# Learned estimates of DFT results for possibly hypothetical materials

| formula | space group | theory | result |
|---|---|---|---|
| Sr2PtAu3Zn4 intermetallic | P-4m2 | ML-DFT-r2SCAN | free-carrier plasma frequency 4.9 eV |
| Ta3Mo3B4 (tantalum molybdenum boride) | Amm2 | ML-DFT-r2SCAN | free-carrier plasma frequency 4.4 eV |
| Ba2Ca3In5Pd14 intermetallic | I-43d | ML-DFT-r2SCAN | free-carrier plasma frequency 3.0 eV |
| Hf3Ta9B7 | Pnnm | ML-r²SCAN, from the Fermi surface | average unscreened plasma frequency 3.1 eV |
| Y3Ru2Cu intermetallic | P4/mmm | ML-DFT-r2SCAN | free-carrier plasma frequency 4.8 eV |
| Sr3Cu4Ge4 (strontium copper germanide) | C2/m | ML-DFT-r2SCAN | free-carrier plasma frequency 3.7 eV |
| Fe5Sn | P-3m1 | ML-DFT-r2SCAN | free-carrier plasma frequency 5.3 eV |
| Tb7Sc3Tl3Cu2 | P2/c | ML-DFT-r2SCAN | free-carrier plasma frequency 1.5 eV |
| CrRh6Pd2 intermetallic | C2/m | ML-DFT-r2SCAN | free-carrier plasma frequency 4.3 eV |
| ThZr6Ga intermetallic | P4/mmm | ML-DFT-r2SCAN | free-carrier plasma frequency 3.3 eV |
| Y2PS | P4/mmm | ML-r²SCAN+rVV10, from the Fermi surface | average unscreened plasma frequency 5.1 eV |
| Hf3Cu3Se4 (hafnium copper selenide) | P-421m | ML-DFT-r2SCAN | free-carrier plasma frequency 2.6 eV |